Machine-learning estimates for real and hypothetical materials.

VTe2/1L-WSSe (S side down) contact; ML-r2SCAN+rVV10; unrelaxed work of separation 0.29 J/m²
Ni4GaGe (Pmc21); ML-r2SCAN; bulk modulus 191 GPa
K6Ba2Pu3ScTe12 (C2/m); ML-r2SCAN; hole mass 2.46 m_e
InGaAs (In content 25%)–In0.1875Al0.25Ga0.5625As0.75Sb0.25 heterointerface on GaAs(001); ML-HSE06+SOC (remark: this method failed a lab check); electron barrier from the first layer into the second 0.39 eV
hexagonal Hf(0001) with an orthorhombic InGaN2(100) [wurtzite (11-20)] overlayer, fit 2; ML-r2SCAN+rVV10 (remark: this method failed a lab check); work of separation 4.04 J/m²
Cs3Ga2Si4Ir6 (110) surface (I4/mmm); ML-r2SCAN; work function 2.74 eV
Rh2O3(II)-type In2O3, magnesium substituting for indium, at the allowed chemical potentials that minimize its formation energy; ML-r2SCAN with HSE06 band edges (remark: further charges may be stable); formation energy with Fermi level in mid gap 1.77 eV
Nd3TlCr8O30 (P-3m1); ML-r2SCAN; mean lattice thermal conductivity with one isotope of each element at 300 K by the Boltzmann equation in r2SCAN 0.84 W/(m K)
amorphous lutetium aluminum silicon oxynitride (Al/(Lu+Al+Si) = 0.37, Si/(Lu+Al+Si) = 0.21, N/(N+O) = 0.5); ML-r2SCAN+rVV10 (remark: a learned potential made the glass); formation energy -2.39 eV/atom
GaO (R-3m), Ga and O on each other's sites, charge: 0; ML-r2SCAN+rVV10; energy to exchange two nearby atoms 8.17 eV
Mn2PdBr6 (P21/c); ML-r2SCAN and r2SCAN+rVV10; electronic permittivity 4.94
Rb2BiNb2O7Cl (P4/mmm); ML-HSE06; electronic permittivity 4.06